Estimated by a model fitted to DFT

At the ML-predicted r2SCAN+rVV10 level, bcc Ta(110) on a tetragonal NbPd3(101) substrate shows a work of separation (WoS) of 4.45 J/m².
At the ML-predicted r2SCAN+rVV10 level, cubic TmAu(110) on a hexagonal TaB2(10-11) substrate shows a work of separation (WoS) of 2.7 J/m².
At the ML-predicted r2SCAN+rVV10 level, rhombohedral Bi4Se3(0001) on a trigonal ZrS2(0001) substrate (remark: this method failed a lab check: work of separation) shows a work of separation (WoS) of 0.35 J/m².
According to ML-predicted r2SCAN+rVV10, L10 MnPt(001) on a cubic LaCd(111) substrate has a work of separation (WoS) of 2.67 J/m².
According to ML-predicted r2SCAN+rVV10, P4mm BaTiO3(100) on P-43m Cu3VSe4(100) has a work of separation (WoS) of 0.99 J/m².
At the ML-predicted r2SCAN+rVV10 level, chalcopyrite CuInTe2(110) on a cubic KHgF3(110) substrate shows a work of separation (WoS) of 0.98 J/m².
At the ML-predicted r2SCAN+rVV10 level, hexagonal Nb3Se4(10-10) on a rhombohedral Pt3Te4(0001) substrate shows a work of separation (WoS) of 0.97 J/m².
According to ML-predicted r2SCAN+rVV10, tetragonal BaNb4O6(100) on a cubic ThN(100) substrate has a work of separation (WoS) of 2.28 J/m².